A fitted model's guesses for real and hypothetical materials

Calculations on Ba3Ra3Cr2RhO [Fm-3m, no. 225] with ML-r2SCAN yield a reflectivity (633 nm) of 44.9 %.
Calculations on Al2SnO4 (aluminum tin oxide) [Pnma, no. 62] with ML-r2SCAN yield a TD of 565 K.
Calculations on NaAc3Co2O9 [P-1] with ML-r2SCAN+U shifted to the HSE06 gap yield a RI (long-wavelength limit) of 2.38.
Calculations on Ag4H9CdCl3N2O [P2_1/c, no. 14] with ML-r2SCAN+rVV10 yield a theoretical density of 4.34 g/cc.
With ML-r2SCAN, we obtain for In2RhPt3 [Fmmm] a reflectivity (550 nm) of 59.0 %.
With ML-r2SCAN with HSE06 band edges, we obtain for interstitial sulfur (S_i) in LiCu2AsS4 [I-42m, no. 121] (in the growth that favours it most) (remark: further charges may be stable) a defect formation energy of the -1 charge state for EF at the valence band edge of 3.63 eV.
With ML-HSE06 + spin-orbit coupling, we obtain for an InAs/GaAsSb (Sb content 6.25%) heterostructure grown on GaAs(001) a predicted bandgap of the second layer of 1.13 eV.
Calculations on Zr2SiAs3 [P-4m2, no. 115] with ML-r2SCAN yield a maximum plasma frequency of 4.59 eV.
With ML-r2SCAN, we obtain for SrCdSeS [Cmcm, no. 63] (at 300 K) a median group speed of heat-conducting phonon modes of 1.84 km/s.
With ML-r2SCAN, we obtain for Li7Sc9Sn2Ru15 intermetallic [Pmm2, no. 25] an average sound velocity of 3.07 km/s.
Calculations on Ga14Fe2Ag16Te8Se21S3 [Cm, no. 8] (at 300 K) with ML-r2SCAN+rVV10 yield a thermal diffusivity of the lattice of 0.48 mm²/s.
Calculations on Cu3AuGa2 intermetallic [P4/mmm, no. 123] with ML-r2SCAN yield a reflectivity (450 nm) of 64.7 %.
Calculations on Hf4Ga2CN [P-3m1, no. 164] with ML-r2SCAN yield an rms band velocity at the Fermi level of 5.47 ×10⁵ m/s.
With ML-r2SCAN, we obtain for La2Ir5 intermetallic [C2/c, no. 15] a spin polarisation P(EF) of -1 %.
Calculations on YSnF7 (yttrium tin fluoride) [P2_1, no. 4] with ML-HSE06 yield a reflectance R (hν < Eg) of 0.0339.
With ML-r2SCAN+rVV10 and PBEsol+U, we obtain for ordered Mg0.25Zn0.75Te [P-4m2, no. 115] a max. coupling kt² of 0.00 %.